crystal	symmetry	system	functional	remark	result
La₂₀Hf₅In₆Ga₄	#162	-	ML-r²SCAN+rVV10	-	G-modulus 24.0 GPa
LaNi₃/O-terminated diamond (111) stack	-	-	ML-r²SCAN with HSE06 band edges	this method failed a lab check	electron barrier height 4.20 eV
MgEr/GaN (0001̄) stack	-	-	ML-r2SCAN meta-GGA	-	interfacial energy -1.38 J/m^2
a-SiO₂/a-HfO₂ heterostructure with a ternary oxide interlayer of 75 cation% Eu and 25 cation% Te	-	-	ML-r2SCAN meta-GGA	a learned potential made the glass; this method failed a lab check; the HfO2 is largely crystalline	threshold voltage shift -0.476 V
NaMgFeF6	P321	Na migration by the interstitial mechanism, charge: 1, path: the easiest	ML-r²SCAN+U on a learned potential's paths	-	diffusion barrier 0.29 eV
rock-salt LiF (100)/cubic Sc₂O₃ (100)	-	-	ML-r²SCAN+rVV10 with HSE06 band edges	-	valence band offset Ev(LiF) − Ev(Sc₂O₃) -3.19 eV
hexagonal BN (0001)/tetragonal MgF₂ (101), coincidence cell 2	-	-	ML-r²SCAN+rVV10 with HSE06 band edges	-	valence band offset Ev(BN) − Ev(MgF₂) 3.98 eV
ScNi₃CuB(202̄1)	#191	-	ML-GGA-PBEsol	-	work function 4.37 eV
Al₁₂CuOs₆Pt(121)	#6	-	ML-r2SCAN meta-GGA	-	Ead of H using r²SCAN -0.83 eV
Sc5Co4Zn	P4/mmm	neutral Zn vacancy, Zn-rich	ML-r2SCAN meta-GGA	-	E_f 1.44 eV
MgTaFe4	Pmm2	-	ML-r2SCAN meta-GGA	-	free-carrier plasma frequency 3.06 eV
amorphous Hf47Zr19Lu17Fe17 oxide	-	-	ML-r²SCAN+rVV10	a learned potential made the glass	formation energy relative to the pure elements -3.52 eV atom⁻¹
Mg (0001)/CaTiO₃ (001)	-	-	ML-r²SCAN+rVV10	this method failed a lab check	ideal work of separation 1.11 J/m^2
AlOF bilayer	-	-	ML-r²SCAN+rVV10	this method failed a lab check	W_sep 0.427 J/m^2
CuAl₃P₂Se₂	#115	V(Cu) defect	ML-r²SCAN with HSE06 band edges	further charges may be stable	(0/−) defect level above the top of the valence band 0.15 eV
interface of In₀.₈₁₂₅Ga₀.₁₈₇₅As₀.₈₇₅Sb₀.₁₂₅ with Al₀.₂₅Ga₀.₇₅As₀.₃₇₅P₀.₆₂₅ on a (001) GaAs substrate	-	-	ML-HSE06 + spin-orbit coupling	this method failed a lab check	conduction band offset Ec(Al₀.₂₅Ga₀.₇₅As₀.₃₇₅P₀.₆₂₅) − Ec(In₀.₈₁₂₅Ga₀.₁₈₇₅As₀.₈₇₅Sb₀.₁₂₅) 0.73 eV
Na₃AgIr₂(OH)₂F₁₀(11̄0)	#1	-	ML-r2SCAN meta-GGA	-	surface energy per unit area 0.28 J/m^2
Yb₂GeO₅	#33	-	ML-HSE06 hybrid DFT	-	optical dielectric constant 3.46
CaScAsO	Pmma	-	ML-r2SCAN meta-GGA	-	estimated bandgap 0.25 eV
Ra2Be3Zn3Cd2I16	P21/m	-	ML-HSE06 hybrid DFT	-	estimated bandgap 3.06 eV
amorphous As60Te34Se6	-	-	ML-r²SCAN+D3	a learned potential made the glass	energy of formation (E_form) 0.12 eV atom⁻¹
Au3Cu on ZnS(001)	-	-	ML-r²SCAN with HSE06 band edges	this method failed a lab check	electron barrier height 1.72 eV
Ga₄SiO₈(001)	#12	from the bulk band edges	ML-r2SCAN meta-GGA	-	ionisation energy 8.52 eV
Ba₃AlTe₄Br	#62	300 K	ML-r²SCAN+rVV10	-	isotopically pure κph 0.52 W m⁻¹ K⁻¹
ordered AlP₀.₂₅As₀.₇₅	#215	-	ML-r²SCAN+rVV10	-	average linear thermal expansivity at T = 300 K 3.9 10⁻⁶/K
C9H17NO2	P-1	(11-2) surface	ML-r2SCAN meta-GGA	-	ionisation energy 5.58 eV
Zn₃Fe deposited on Al₂O₃	-	-	ML-r2SCAN meta-GGA	a learned potential made the glass; this method failed a lab check	effective gate work function φm,eff 3.78 eV
Ba₂HfO₄	#138	-	ML-PBE0	-	static dielectric constant κ 25.2
YInBr₄	#12	-	ML-HSE06 hybrid DFT	-	estimated bandgap 2.75 eV
GaSb/In0.3125Al0.5625Ga0.125Sb on GaP(110)	-	-	ML-HSE06 + spin-orbit coupling	this method failed a lab check	conduction band offset Ec(In₀.₃₁₂₅Al₀.₅₆₂₅Ga₀.₁₂₅Sb) − Ec(GaSb) -0.18 eV
single-layer h-BN in contact with Ta (111)	-	-	ML-r²SCAN+rVV10	-	ideal work of separation (unrelaxed) 0.54 J/m^2
Y2Si7O2	R-3m	-	ML-r2SCAN meta-GGA	-	optical dielectric constant 9.8